Estimates, from a fitted model

For each compound: ML-estimated volume per atom [Å³]; ML-estimated melting point [K]; ML-estimated θ_D [kelvin]
K₂Sb₂SeO₅: 18.30 1035 266
LiCoHMnO₅: 9.12 1142 524
NaBaCO3F: 15.05 1285 330
BaSiAs2S8: 25.0 1008 236
CdBiS2Br0.21I0.79: 26.4 1006 176
SnTe₂: 31.5 842 153
Gd2Ga4NiO10: 11.47 1917 463
NaVCuO₄: 11.88 1163 429
Gd₂Te₂O: 25.7 1815 204
KCs₃GeO₄: 22.7 1073 184
LiSmSeS: 22.8 1642 275
BiHKO9P2Y: 13.30 1274 362
CrH6Ge6S2N4: 14.97 786 274
CaH6C4I2N2: 15.93 639 201
CrPH₂F₁₀: 12.27 453 289
NaCe₃: 36.8 725 135